Machine-learned estimates follow: all values approximate what the named method would give, and none is a calculation or measurement. Some random noise has been added.

Within the ML-HSE06 approximation, the interstitial-to-cluster binding energy for the complex formed when hafnium at an interstitial site joins the N2V complex in α-Ge (remark: all defects neutral) takes the value 5.0 eV.
[ML-r2SCAN] The interfacial dopant segregation energy for interstitial chlorine where HfNi₂Si₂ meets Si(001) (remark: an idealized interface) is -3.72 eV.
For the amorphous Al₀.₆Ti₀.₄O₁.₇/Si(001) interface with the antimony-on-Si substitution (remark: an idealized interface; a learned potential made the glass), the dopant segregation energy at the ML-r2SCAN level of theory is -0.32 eV.
The ML-HSE06 value of the binding energy of the complex for neutral defects (positive = bound) for an As_Si-Br_Ge pair in zincblende Si₀.₅Ge₀.₅ (ordered alloy structure) is 1.5 eV.
The predicted interstitial-to-cluster binding energy for a dopant-vacancy complex of composition Te4V in diamond cubic Si (Fd-3m) with an interstitial tungsten atom attached (remark: all defects neutral), using ML-HSE06, is -0.2 eV.
Using ML-r2SCAN, we find that the solute segregation energy (energy with the dopant at its preferred interface site less that with it in the semiconductor) for a single boron atom replacing Ge at the junction of ScGe and Ge(001) (remark: an idealized interface) is -0.2 eV.
Applied to the Au(Ge)–H(O) pair in rutile germanium(IV) oxide (P4_2/mnm), ML-HSE06 gives the association energy for neutral pair from neutral constituents (isolated defects minus complex) as 1.68 eV.
